Estimated by a model fitted to DFT

At the estimated HSE06 level, an interstitial Cr atom directly beside Cu on the Be sublattice in wurtzite BeO (P63mc) shows a charge-neutral pair binding energy of 3.75 eV. At the ML-estimated HSE06 level, the P-on-Al substitution with a single C interstitial as its nearest neighbour in alpha-Al2O3 (R-3c) (remark: shallow levels aren't counted) shows a CBM-referenced depth of ε(0/-2) of 2.56 eV. At the estimated HSE06 level, the nearest-neighbour pair of Lu substituting for In and one Ta atom in place of a host In atom in crystalline InGaZnO4, with Ga and Zn ordered in rows shows a binding energy with the Fermi level at the conduction band's bottom of 0.17 eV. At the surrogate HSE06 level, C substituting for Si and Zr substituting for Si on neighbouring sites in beta-Si3N4 (P63/m) shows a binding energy of the complex formed via C_Si(-2) + Zr_Si(0) → C_Si–Zr_Si(-2) of 1.83 eV. According to ML-estimated HSE06, interstitial Be next to interstitial Fe in polar orthorhombic HfO2 (Pca21) has a binding energy (positive if they attract) (Be_i(+2) + Fe_i(0) → Be_i–Fe_i(+2)) of 0.33 eV. At the ML-estimated HSE06 level, a complex of magnesium in place of one carbon atom and a N_Si substitution in 4H-SiC (P63mc) shows a binding energy (attraction positive) for Mg_C(-2) + N_Si(+1) → Mg_C–N_Si(-1) of 3.64 eV. At the ML-estimated HSE06 level, substitutional C on the O sublattice next to interstitial Co in anatase TiO2 (remark: shallow levels aren't counted) shows a position of the +7/+6 level above the VBM of 2.21 eV. According to ML-predicted r2SCAN, the O interstitial in charge state -2 in zinc-blende InP has a kinetic barrier to long-range diffusion of 1.84 eV. At the estimated HSE06 level, a complex of As replacing an O atom and interstitial F in bixbyite In2O3 shows a binding energy for E_F pinned at the host's own trapped hole's level of 1 eV. According to ML-HSE06, the O interstitial and Sn substituting for Al on neighbouring sites in wurtzite AlN (remark: shallow levels aren't counted) has a -1/-3 level, VBM-referenced of 5.3 eV. According to ML-predicted HSE06, Mg on the Zr site paired with Nb replacing a Zr atom in monoclinic ZrO2 has a binding energy (attraction positive) for Mg_Zr(0) + Nb_Zr(+1) → Mg_Zr–Nb_Zr(+1) of 0.18 eV. According to ML-estimated HSE06, tantalum replacing a zinc atom paired with titanium replacing a zinc atom in zinc-blende ZnTe (remark: shallow levels aren't counted) has a ε(+2/+1) above the valence band maximum of 0.46 eV. According to estimated HSE06, an O interstitial beside Sr at a Hf site in HfZrO4 (Pc) (an ordered alloy) (remark: shallow levels aren't counted) has a thermodynamic 0/-2 level above the valence band of 1.61 eV. According to estimated HSE06, interstitial Li next to substitutional W on the Ga site in wurtzite GaN (P63mc) has a binding energy of the pair in charge state +1 of 0.27 eV. According to estimated HSE06, the Al_Si substitutional defect with a vacancy on the Si sublattice as its nearest neighbour in diamond cubic Si (Fd-3m) (remark: shallow levels aren't counted) has a ε(-1/-2) above the valence band maximum of 1.08 eV. At the surrogate HSE06 level, N substituting for O next to a Li_i interstitial in rutile GeO2 shows a binding energy of the complex formed via N_O(0) + Li_i(+1) → N_O–Li_i(+1) of 0.01 eV. At the estimated HSE06 level, the Co_i-Co_i pair in zircon, ZrSiO4 (remark: shallow levels aren't counted) shows a ε(+5/+4) − E_V of 0.2 eV. According to ML-predicted r2SCAN, Ag_Si–V_Si pair in NiSi (Pnma) (orthorhombic) has an energy barrier for diffusion (excluding formation) of 1.86 eV. At the ML-predicted HSE06 level, Hf on W's site next to a vacancy of W in 2H-WSe2 shows a binding energy of the neutral pair of 1.15 eV. According to surrogate HSE06, a chlorine atom occupying an antimony site next to a missing gallium atom in zinc-blende GaSb (remark: shallow levels aren't counted) has a position of the 0/-1 level above the VBM of 0.18 eV. According to ML-predicted HSE06, the Sr_Mo-Zr_Mo pair in bulk 2H-MoS2 has a neutral binding energy of 1.08 eV. At the ML-r2SCAN level, I_int in charge state +1 in zinc-blende ZnSe shows a migration energy of 0.64 eV. At the estimated r2SCAN level, As in interstitial configuration with charge +1 in C (Fd-3m) (diamond-cubic) shows a diffusion barrier of 4.03 eV. At the surrogate r2SCAN level, Co migration by the interstitial mechanism in SnO (P4/nmm) (tetragonal, charge +2) shows an energy barrier for diffusion (excluding formation) of 0.66 eV.